This thesis concerns MoMnF6, which has an ML-estimated band gap of 2.8 eV.